# Surrogate-model predictions for possibly hypothetical materials (not first-principles results)

orthorhombic LaAt$_{2}$Br(001) (space group Cmc2$_{1}$, orthorhombic) by ML-r²SCAN+rVV10 => surface formation energy 0.2 J/m²